# Surrogate-model predictions for materials that may not exist (not simulated directly)

Formula; Symmetry; Case; Functional; Remark; Result
monoclinic Ag2Pd8Rh; C2/m, monoclinic; -; ML-DFT-r2SCAN; -; predicted band gap 0.0 eV
HgCdO2 (100) (C2/m)/Rb2PtCl6 (110) (Fm-3m) stack; -; -; ML-r2SCAN+rVV10 with HSE06 band edges; -; valence offset (film less substrate) 1.5 eV
non-crystalline Al0.49Si0.39Ti0.12O1.755; -; -; an ML model of a learned potential; -; density 2.6 g/cm³
BN; P63/mmc; Be on B's site; ML-DFT-r2SCAN; further charges may be stable; transition level above valence band (0/-1) 0.9 eV
monoclinic Ir2SiSr2; C2/c, monoclinic; -; ML-DFT-r2SCAN; -; plasma frequency 2.1 eV
rhombohedral C6Hf5O2SbSn; R3m, rhombohedral; -; ML-DFT-r2SCAN; -; formation energy -1.2 eV/atom
ZnTa2(As2O7)3; P21/c; Ta and Zn on each other's sites, charge: 0; ML-DFT-r2SCAN; -; energy to exchange two nearby atoms 1.3 eV
orthorhombic O3Sr2Zn; Immm, orthorhombic; -; ML-DFT-PBEsol; -; predicted band gap 0.9 eV